Estimated by a model fitted to DFT

compound, theory, remark, result
Ru(0001) coating on IrO2(110), ML-predicted r2SCAN+rVV10, "this method has passed no lab check, and failed one on pairs that react", separation work 3 J m-2
cubic Ni(110)/monoclinic Ni3Sn4(20-1) stack, ML-predicted r2SCAN+rVV10, -, ideal work of separation (W_sep) 3.2 J m-2